Task: estimate the ML-r²SCAN result for the (011) face of CaGaTe (Fmmm).
Answer: surface energy 0.4 J/m²

Task: estimate the ML-r²SCAN result for the (241) face of BaAg₂F₄ (Cmmm).
Answer: surface energy 0.3 J/m²

Q: What does ML-r²SCAN give for the (103) surface of CuVN2 (I-42d)?
A: The surface energy is 1.6 J/m².

Task: estimate the ML-r²SCAN result for the (111) face of ScAsO₄ (I4₁/amd).
Answer: surface energy 1.0 J/m²

Q: What does ML-GGA-PBEsol give for the (010) face of Y₆RhZn₅ (Cmmm)?
A: The surface energy is 1.2 J/m².

Q: What does ML-r²SCAN give for the (101) face of Ca₈Sn₂Ge (C2/m)?
A: The surface energy is 0.6 J/m².

Q: What does ML-r²SCAN give for the (210) face of NiPtZn₂ (Fm3̄m)?
A: The surface energy is 1.7 J/m².

Task: estimate the ML-r²SCAN result for the (101̄0) face of SrMg₆Ag₄ (P6̄m2).
Answer: surface energy 0.8 J/m²

Task: estimate the ML-r²SCAN result for the (101̄0) face of HgSe (P3₂21).
Answer: surface energy 0.2 J/m²

Task: estimate the ML-r2SCAN+rVV10 result for the (011) surface of MoBr3 (Pmmn).
Answer: surface energy 0.2 J/m²

Q: What does ML-r²SCAN give for the (100) face of Ni₁₂YSi₃ (P2/m)?
A: The surface energy is 2.1 J/m².

Task: estimate the ML-r²SCAN result for the (112) face of Ba₈ScHf₃Ta₄O₂₄ (P4/mmm).
Answer: surface energy 1.3 J/m²